Estimated by a model fitted to DFT

estimated HSE06 run on zinc-blende InP (space group F-43m), W at a site normally held by In and a single As atom replacing P on neighbouring sites finished: energy gain upon As_P(0) + W_In(+1) → As_P–W_In(+1) = 0.3 eV
surrogate HSE06 run on wurtzite GaN, single N vacancy and Cl on the N sublattice on neighbouring sites (remark: shallow levels aren't counted) finished: charge transition level (+1/0) below the conduction band minimum = 0.07 eV
ML-predicted HSE06 run on germanium, complex of C at a site normally held by Ge and Ca on the Ge sublattice at nearest-neighbour separation finished: binding energy with the Fermi level at mid-gap = 0.94 eV
surrogate HSE06 run on rhombohedral perovskite LaAlO3, C_O-V_O complex finished: energy released by the reaction C_O(-1) + v_O(+2) → C_O–v_O(+1) = 0.94 eV
surrogate HSE06 run on polar orthorhombic HfO2, Li replacing a Hf atom paired with Ta on the Hf site (remark: shallow levels aren't counted) finished: location of ε(-7/-8) above the valence band edge = 5.91 eV
ML-HSE06 run on hafnon, HfSiO4, nearest-neighbour configuration of the Ga_O substitutional defect and B on the Si sublattice finished: binding energy associated with B_Si(-1) + Ga_O(+5) → B_Si–Ga_O(+4) = 4.57 eV
ML-r2SCAN run on Ir (space group Fm-3m), beryllium migration by the vacancy mechanism, fcc, on Ir's site, paired with a vacancy of Ir finished: long-range migration barrier = 1.81 eV
estimated HSE run on Si2N2O (space group Cmc21), As on N's site next to interstitial vanadium (V, which isn't a vacancy) (remark: shallow levels aren't counted) finished: (+1/0) CTL above the VBM = 4.3 eV
surrogate HSE06 run on 4H-SiC, +2 state of Si-site Bi with an adjacent Si vacancy finished: migration barrier = 6.49 eV
ML-HSE06 run on α-quartz SiO2, Cd substituting for Si with the Na_i defect as its nearest neighbour finished: neutral binding energy = 7.3 eV
surrogate HSE06 run on zinc-blende GaP, interstitially diffusing W in charge state 0 finished: long-range migration barrier = 1.21 eV
surrogate HSE06 run on argutite (GeO2), single F atom replacing O and a single W atom replacing Ge side by side (remark: shallow levels aren't counted) finished: transition level for +3/+2 relative to the VBM = 2.15 eV
estimated HSE06 run on wurtzite AlN, As on N's site next to Zn on Al's site finished: binding energy (positive if they attract) (As_N(+3) + Zn_Al(+1) → As_N–Zn_Al(+4)) = 2.72 eV
ML-r2SCAN run on ZrO2 (space group P42/nmc), interstitial Sn diffusion, tetragonal, charge 0 finished: migration barrier = 1.24 eV
estimated HSE06 run on zinc-blende GaSb, La substituting for Ga paired with Y substituting for Ga finished: charge-neutral pair binding energy = -0.06 eV
ML-estimated HSE06 run on rutile SnO2 (space group P42/mnm), nearest-neighbor pair of interstitial Mn and Na on the Sn site finished: complex binding energy, Na_Sn(-1) + Mn_i(+3) → Na_Sn–Mn_i(+2) = 4.17 eV
ML-predicted r2SCAN run on bixbyite Sc2O3, Nb_Sc–V_Sc complex in charge state -1 finished: kinetic barrier to long-range diffusion = 3.34 eV
ML-predicted HSE06 run on zinc-blende GaAs (space group F-43m), substitutional Se on the As site immediately neighbouring the Na_i defect finished: binding energy in the neutral charge state = -0.06 eV
ML-HSE06 run on molybdenite (MoS2) (space group P63/mmc), carbon atom occupying a molybdenum site paired with zinc on the molybdenum site finished: pair binding energy at total charge 0 = 0.9 eV
ML-predicted HSE06 run on bixbyite In2O3, first-neighbour pair formed by Cu at a site normally held by In and substitutional Zn on the In site (remark: shallow levels aren't counted) finished: (-2/-3) level measured from the valence band maximum = 2.35 eV
surrogate HSE06 run on zircon-type ZrSiO4, C on O's site next to La on Zr's site (remark: shallow levels aren't counted) finished: -1/-2 charge-state transition energy above the VBM = 4.1 eV
ML-r2SCAN run on bulk 2H-WSe2, interstitial vanadium diffusion, q = +1 finished: migration barrier = 1.22 eV
surrogate r2SCAN run on Y3Al5O12 (space group Ia-3d), interstitial Sc diffusion, garnet, charge +3 finished: hopping barrier for long-range diffusion = 1.27 eV
ML-HSE06 run on cubic ZnTe, Sn on Zn's site next to interstitial C (remark: shallow levels aren't counted) finished: +2/+1 thermodynamic level (from VBM) = 0.63 eV